K(110) bonded to Sc2Si2O7(110)
functional: ML-r2SCAN+rVV10 with HSE06 band edges
Schottky barrier to the conduction band: 0.84 eV

Co(0001) on Al2SiO5(101) (andalusite structure)
functional: ML-r2SCAN+rVV10 with HSE06 band edges
Schottky barrier to the conduction band: 2.93 eV

Co(0001) bonded to 4H-structured SiC(11−20)
functional: ML-r2SCAN+rVV10 with HSE06 band edges
Schottky barrier to the conduction band: 1.49 eV

Sc(0001) bonded to YTaO4(010)
functional: ML-r2SCAN+rVV10 with HSE06 band edges
Schottky barrier to the conduction band: 1.00 eV